Estimates for ideal, clean interfaces

[ML-predicted r²SCAN+rVV10] Pt(001) in contact with Bi₂O₃(1̄01) (bismite type) (remark: this method failed a lab check: a work of adhesion's change between two substrates): work of separation = 1.29 J m-2
[ML-predicted r²SCAN+rVV10] hexagonal GaN(0001)B/hexagonal LiO(0001) junction: work of separation = 2.22 J m-2
[ML-predicted r²SCAN+rVV10] Pm-3m Ba3SnO(110) on Fm-3m YH2(111): work of separation = 0.51 J m-2
[ML-predicted r²SCAN+rVV10] cubic MgAg(111)/L12 ScRh₃(111) junction: work of separation = 2.7 J m-2
[ML-predicted r²SCAN+rVV10] tetragonal CoSn₂(100)/tetragonal SrWO₄(101) junction (remark: this method failed a lab check: work of separation): work of separation = 0.46 J m-2
[ML-predicted r²SCAN+rVV10] cubic LaPb₃(100)/hcp Os(101̄1) junction: work of separation = 3.21 J m-2
[ML-predicted r²SCAN+rVV10] hexagonal Pr(0001)/cubic Co₂MnSi(110) junction: work of separation = 3.07 J m-2
[ML-predicted r²SCAN+rVV10] cubic LaSe(100)/hexagonal NiSb(101̄1) junction: work of separation = 1.87 J m-2
[ML-predicted r²SCAN+rVV10] Ca(001) on MoB2(10−14) (rhombohedral MoB2 structure) (remark: this method has passed no lab check, and failed one on pairs that react): work of separation = 2.33 J m-2
[ML-predicted r²SCAN+rVV10] rhombohedral Pt₃Te₄(0001)/rhombohedral TlBiS₂(0001) junction (remark: this method failed a lab check: work of separation): work of separation = 0.34 J m-2
[ML-predicted r²SCAN+rVV10] cubic FeNi₃(111)/hexagonal LiPd(101̄0) junction: work of separation = 3.39 J m-2
[ML-predicted r²SCAN+rVV10] Pnma Nb2C(201) on Fm-3m VH2(111): work of separation = 3.5 J m-2
[ML-predicted r²SCAN+rVV10] Immm LiC(101) on Fm-3m CaF2(111): work of separation = 0.42 J m-2
[ML-predicted r²SCAN+rVV10] hexagonal TaSi₂(101̄1)/tetragonal FePd(101) junction: work of separation = 3.64 J m-2
[ML-predicted r²SCAN+rVV10] tetragonal TiAl(001)/WC-type ZrTe(101̄0) junction: work of separation = 2.99 J m-2
[ML-predicted r²SCAN+rVV10] I4/mmm TaNi2(112) on I41/amd ZrSiO4(110) (remark: this method failed a lab check: work of separation): work of separation = 1.37 J m-2